amorphous Nb2Si2O9 on InGaSb2 / ML-r2SCAN with hybrid band edges (remark: a learned potential made the glass; this method failed a lab check) / conduction-edge offset (Nb2Si2O9 relative to InGaSb2): 1.96 eV
amorphous Sn46Ga42In12 oxide / ML-r2SCAN (remark: a learned potential made the glass) / static relative permittivity ε_r: 13.7
BaZn2O3 [Immm] / ML-r2SCAN / high-frequency dielectric constant ε_∞ (r2SCAN): 4.41
WRh2Hg [I4/mmm], (1 1 2) surface plane / ML-RPBE / RPBE adsorption energy of CO: -1.57 eV
Yb on 3C-SiC(110) / ML-r2SCAN / specific interfacial energy: 1.30 J/m2
a-Fe–Al–Cr (64 at.% Fe, 20 at.% Al and 16 at.% Cr) / ML-r2SCAN (remark: a learned potential made the glass; the modulus is about 15% above a fully relaxed glass's) / tensile modulus: 133 GPa
MgHgSe2 [C2/m], (1 0 -1) surface plane / ML-r2SCAN+rVV10 / E_vac − E_VBM: 5.91 eV
Ba6SbAs3 [Cmc21] / ML-r2SCAN+rVV10 / estimated electronic band gap: 0.85 eV